Surrogate-model predictions

Within surrogate HSE06, the Cl-on-C substitution and the Cl_C substitutional defect on neighbouring sites in 4H-SiC (remark: shallow levels aren't counted) is found to have a transition level above valence band (0/-1) of 3.05 eV.
Within ML-HSE06, the Ni_Sr-Cr_i pair in tetragonal SrTiO3 (remark: shallow levels aren't counted) is found to have a 0/-1 level relative to the VBM of 3.07 eV.
The nearest-neighbour pair of the K interstitial and a single Zn atom replacing Zr in HfZrO4 [Pc] (an ordered alloy) was studied in ML-predicted HSE06 (remark: shallow levels aren't counted), where its transition level above valence band (0/-1) equals 0.99 eV.
A Na atom at an interstitial site next to an extra, interstitial Na atom in wurtzite AlN was studied in estimated HSE06 (remark: shallow levels aren't counted), where its ε(+2/0) above the valence band maximum equals 4.7 eV.
In at a Ga site paired with a N vacancy in wurtzite GaN was studied in ML-estimated HSE06 (remark: shallow levels aren't counted), where its energy of the +1/0 transition above the valence band top equals 2.9 eV.
Within ML-estimated HSE06, a nearest-neighbor pair of nitrogen substituting for oxygen and lutetium on the hafnium site in m-HfO2 (remark: shallow levels aren't counted) is found to have a ε(+1/-2) above the valence band maximum of 2.08 eV.
Within ML-predicted HSE06, the Si_Al-Si_Al pair in θ-Al2O3 (remark: shallow levels aren't counted) is found to have a +2/0 charge-state transition energy above the VBM of 5.46 eV.
Li on Si's site next to interstitial vanadium (V, which isn't a vacancy) in diamond cubic Si [Fd-3m] was studied in ML-hybrid DFT (HSE06) (remark: shallow levels aren't counted), where its transition level above valence band (0/-1) equals 1.07 eV.
Cu occupying one Mo site directly beside an extra F atom between lattice sites in bulk 2H-MoS2 was studied in ML-HSE06 (remark: shallow levels aren't counted), where its position of the -1/-2 level above the VBM equals 0.58 eV.